| crystal | functional | remark | result |
|---|---|---|---|
| MgCl2 (0001)/GeSe (001) heterojunction | ML-r2SCAN+rVV10 with HSE06 band edges | - | CBO (MgCl2 − GeSe) 1.7 eV |
| NiF2 (100)/ZnRh2O4 (110) heterojunction | ML-r2SCAN+rVV10 with HSE06 band edges | - | CBO (NiF2 − ZnRh2O4) 1.2 eV |
| AlN (10-10)/ZnCr2O4 (110) heterojunction | ML-r2SCAN+rVV10 with HSE06 band edges | - | CBO (AlN − ZnCr2O4) 1.2 eV |
| Fd-3m Ge(110) on P-4m2 AlInP2(100) [zincblende (110)] | ML-r2SCAN+rVV10 with HSE06 band edges | - | CBO (Ge − AlInP2) -0.3 eV |
| GaSb (100)/CaS (100) heterojunction | ML-r2SCAN+rVV10 with HSE06 band edges | - | CBO (GaSb − CaS) -0.3 eV |
| P-43m Cu3TaTe4(110) on Pm-3m BaSnO3(100), fit 3 | ML-r2SCAN+rVV10 with HSE06 band edges | - | CBO (Cu3TaTe4 − BaSnO3) 1.2 eV |
| rhombohedral Al2O3 (0001)/orthorhombic BiVO4 (010) heterojunction | ML-r2SCAN+rVV10 with HSE06 band edges | - | CBO (Al2O3 − BiVO4) 4.8 eV |
| ZnTe (110)/SrTiO3 (100) heterojunction | ML-r2SCAN+rVV10 with HSE06 band edges | - | CBO (ZnTe − SrTiO3) 1.1 eV |
| CaAgP (10-10)/Cu3NbS4 (110) heterojunction | ML-r2SCAN+rVV10 with HSE06 band edges | - | CBO (CaAgP − Cu3NbS4) -0.5 eV |
| AgSbF6 (110)/RbPrSe2 (0001) heterojunction, fit 3 | ML-r2SCAN+rVV10 with HSE06 band edges | 4f levels left out | CBO (AgSbF6 − RbPrSe2) -2.1 eV |
| R32 Ga7Te10(01-12) on P-3m1 Hf2N2S(01-11), fit 2 | ML-r2SCAN+rVV10 with HSE06 band edges | - | CBO (Ga7Te10 − Hf2N2S) 0.2 eV |
| RbBr (110)/Ba3V2O8 (01-12) heterojunction | ML-r2SCAN+rVV10 with HSE06 band edges | - | CBO (RbBr − Ba3V2O8) 0.5 eV |
| MgBr2 (0001)/YScO3 (001) heterojunction | ML-r2SCAN+rVV10 with HSE06 band edges | - | CBO (MgBr2 − YScO3) -2.5 eV |
| Pm-3m BaZrO3(110) on R-3c NdAlO3(01-12), fit 3 | ML-r2SCAN+rVV10 with HSE06 band edges | 4f levels left out | CBO (BaZrO3 − NdAlO3) -1.8 eV |
| RbLuSe2 (0001)/MgSe (100) heterojunction | ML-r2SCAN+rVV10 with HSE06 band edges | - | CBO (RbLuSe2 − MgSe) 2.9 eV |
| cubic GeTe (100)/CaIn2P2 (0001) heterojunction | ML-r2SCAN+rVV10 with HSE06 band edges | - | CBO (GeTe − CaIn2P2) -0.7 eV |
| P-3m1 SnSe2(0001) on F-43m BP(110) | ML-r2SCAN+rVV10 with HSE06 band edges | - | CBO (SnSe2 − BP) -0.9 eV |
| P42/mnm TiO2(110) on Ia-3 In2O3(110) | ML-r2SCAN+rVV10 with HSE06 band edges | - | CBO (TiO2 − In2O3) 1.2 eV |
| Mg2SiO4 (100)/CuGaS2 (101) heterojunction | ML-r2SCAN+rVV10 with HSE06 band edges | - | CBO (Mg2SiO4 − CuGaS2) 2.4 eV |
| Fm-3m Mg2Si(111) on P-4m2 AlInP2(112) [zincblende (110)] | ML-r2SCAN+rVV10 with HSE06 band edges | - | CBO (Mg2Si − AlInP2) -0.9 eV |
| Sr2NBr (10-14)/tetragonal BaTiO3 (100) heterojunction, fit 2 | ML-r2SCAN+rVV10 with HSE06 band edges | - | CBO (Sr2NBr − BaTiO3) 1.2 eV |
| IrP3 (110)/ZnN (010) [Pbca] heterojunction | ML-r2SCAN+rVV10 with HSE06 band edges | - | CBO (IrP3 − ZnN) 0.1 eV |
| ZnTiO3 (0001)/InSe (0001) [P63/mmc] heterojunction | ML-r2SCAN+rVV10 with HSE06 band edges | - | CBO (ZnTiO3 − InSe) 2.7 eV |
| P-4m2 InGaSb2(100) [zincblende (110)] on Pmc21 AlGaN2(010) [wurtzite (10-10)] | ML-r2SCAN+rVV10 with HSE06 band edges | - | CBO (InGaSb2 − AlGaN2) -1.9 eV |
| KMgH3 (110)/CoSb3 (110) heterojunction | ML-r2SCAN+rVV10 with HSE06 band edges | - | CBO (KMgH3 − CoSb3) 0.5 eV |
| P-3m1 MgI2(01-11) on Pnnm FeP2(101) | ML-r2SCAN+rVV10 with HSE06 band edges | - | CBO (MgI2 − FeP2) 1.4 eV |
| KTaO3 (110)/BaAu2P4 (001) heterojunction | ML-r2SCAN+rVV10 with HSE06 band edges | - | CBO (KTaO3 − BaAu2P4) -0.6 eV |
| CuInTe2 (001)/TlBiS2 (0001) heterojunction | ML-r2SCAN+rVV10 with HSE06 band edges | - | CBO (CuInTe2 − TlBiS2) 0.0 eV |
| Ba3Nb2O8 (0001)/MgF2 (100) heterojunction | ML-r2SCAN+rVV10 with HSE06 band edges | - | CBO (Ba3Nb2O8 − MgF2) 2.6 eV |
| CuInTe2 (110)/Ag2BaGeS4 (001) heterojunction | ML-r2SCAN+rVV10 with HSE06 band edges | - | CBO (CuInTe2 − Ag2BaGeS4) -0.2 eV |
| P63mc CdSe(10-10) on I41/amd ZrSiO4(110), fit 2 | ML-r2SCAN+rVV10 with HSE06 band edges | - | CBO (CdSe − ZrSiO4) -1.8 eV |
| MgCN2 (01-12)/Ca2Sn (101) heterojunction | ML-r2SCAN+rVV10 with HSE06 band edges | - | CBO (MgCN2 − Ca2Sn) 1.2 eV |